Surrogate-model predictions

1. stannite Ag2ZnSnS4(110) grown on orthorhombic BaNb2O6(001): estimated r2SCAN+rVV10 work of separation 0.8 J/m²
2. Pbam Ti9Se2(010) on I4/mmm TiAl3(001): estimated r2SCAN+rVV10 work of separation 2.7 J/m²
3. Sc(0001)/KCl(001) (rock salt type): estimated r2SCAN+rVV10 (remark: this method failed a lab check: a work of adhesion's change between two substrates) work of separation 0.47 J/m²
4. hexagonal SrPd5(11-21) grown on cubic Ir(111): estimated r2SCAN+rVV10 work of separation 3.55 J/m²
5. tetragonal V3B2(201) grown on tetragonal HfH2(112): estimated r2SCAN+rVV10 work of separation 3.47 J/m²
6. hexagonal Hf(0001) grown on trirutile Bi2MgO6(101): estimated r2SCAN+rVV10 (remark: this method failed a lab check: work of separation) work of separation 8.84 J/m²
7. I4/mcm Fe2B(211) on F-43m ZnS(110): estimated r2SCAN+rVV10 (remark: this method failed a lab check: work of separation) work of separation 1.3 J/m²
8. trigonal MgBr2(0001) grown on trigonal BaMg2P2(0001): estimated r2SCAN+rVV10 work of separation 0.26 J/m²
9. Fm-3m BaO(100) on Pnma LaLuO3(100): estimated r2SCAN+rVV10 work of separation 0.84 J/m²
10. Ag(111)/C-terminated Ti3AlC(001) (antiperovskite type): estimated r2SCAN+rVV10 (remark: this method has passed no lab check, and failed one on pairs that react) work of separation 2.06 J/m²
11. cubic YIr2(111) grown on monoclinic ScTaO4(010): estimated r2SCAN+rVV10 (remark: this method failed a lab check: work of separation) work of separation 1.84 J/m²
12. Pm-3m LuPd(111) on Pm-3m SrMg(110): estimated r2SCAN+rVV10 work of separation 1.87 J/m²
13. Ce(001)/NaCl(110) (rock salt type): estimated r2SCAN+rVV10 (remark: this method failed a lab check: a work of adhesion's change between two substrates) work of separation 0.64 J/m²
14. P42/mnm IrO2(110) on F-43m ZrCoBi(100): estimated r2SCAN+rVV10 (remark: this method failed a lab check: work of separation) work of separation 3.38 J/m²
15. Rh(111) on CaSnO3(001) (orthorhombic perovskite structure): estimated r2SCAN+rVV10 (remark: this method failed a lab check: a work of adhesion's change between two substrates) work of separation 1.97 J/m²
16. P42/mnm GeO2(100) on Pnma SrZnO2(001): estimated r2SCAN+rVV10 work of separation 1.32 J/m²
17. C2/m Ta2Te3(20-1) on Pm-3m TlCl(100): estimated r2SCAN+rVV10 (remark: this method failed a lab check: work of separation) work of separation 0.25 J/m²
18. tetragonal NbPd3(112) grown on fcc Cu(111): estimated r2SCAN+rVV10 work of separation 3.56 J/m²
19. Ru(0001)/MgSiN2(100) (β-NaFeO2 type): estimated r2SCAN+rVV10 (remark: this method failed its lab check) work of separation 2.58 J/m²
20. Fm-3m InTe(100) on Pn-3m SiC2N4(100): estimated r2SCAN+rVV10 (remark: this method failed a lab check: work of separation) work of separation 0.59 J/m²
21. Ti(0001) on AlF3(11−20) (rhombohedral trifluoride structure): estimated r2SCAN+rVV10 (remark: this method failed a lab check: a work of adhesion's change between two substrates) work of separation 1.38 J/m²
22. cubic HfW2(111) grown on rhombohedral TlBiTe2(0001): estimated r2SCAN+rVV10 (remark: this method failed a lab check: work of separation) work of separation 2.17 J/m²
23. Mg(0001)/YB-terminated YB2(11−21) (aluminium diboride type): estimated r2SCAN+rVV10 (remark: this method has passed no lab check, and failed one on pairs that react) work of separation 1.76 J/m²
24. P4/mmm TiAl(110) on Pnma BaCl2(001): estimated r2SCAN+rVV10 (remark: this method failed a lab check: work of separation) work of separation 0.57 J/m²